# Predictions of a model fitted to DFT for known or invented materials (not calculations)

When orthorhombic Cu2AlAu3 (No. 44) is calculated with ML-r2SCAN, the wavelength of the reflectance dip is 454 nm. We ran ML-r2SCAN on La6Mg4Ga4Ru3 (R3m) and found that its wavelength of the reflectance dip is 527 nm. When tetragonal Ni12In3Sb (No. 123) is calculated with ML-r2SCAN+rVV10, the wavelength of the reflectance dip is 429 nm. We ran ML-r2SCAN on cubic TiPtCuZn (No. 216) and found that its wavelength of the reflectance dip is 412 nm. When cubic SrIrGe (No. 198) is calculated with ML-r2SCAN, the wavelength of the reflectance dip is 576 nm. We ran ML-r2SCAN on cubic TiPdAlLa (No. 216) and found that its wavelength of the reflectance dip is 505 nm. We ran ML-r2SCAN on Sr2BaZn2 (Immm) and found that its wavelength of the reflectance dip is 443 nm. We ran ML-r2SCAN+rVV10 on trigonal Fe3CuAg3BiSb4 (No. 164) and found that its wavelength of the reflectance dip is 511 nm. When tetragonal Ca2Mg3Cu4 (No. 118) is calculated with ML-r2SCAN, the wavelength of the reflectance dip is 474 nm. When orthorhombic La3PtAu (No. 63) is calculated with ML-r2SCAN, the wavelength of the reflectance dip is 411 nm. We ran ML-r2SCAN on AgAu6In (Amm2) and found that its wavelength of the reflectance dip is 441 nm. When monoclinic Mg6ZnGa2 (No. 12) is calculated with ML-r2SCAN, the wavelength of the reflectance dip is 592 nm. When orthorhombic Pd3Au2B (No. 71) is calculated with ML-r2SCAN, the wavelength of the reflectance dip is 491 nm. When tetragonal ZrCoPd5 (No. 123) is calculated with ML-r2SCAN, the wavelength of the reflectance dip is 642 nm. When Ti4GeC2Bi (P-6m2) is calculated with ML-r2SCAN, the wavelength of the reflectance dip is 466 nm. When In12ZnCr3 (P4/mmm) is calculated with ML-r2SCAN, the wavelength of the reflectance dip is 512 nm.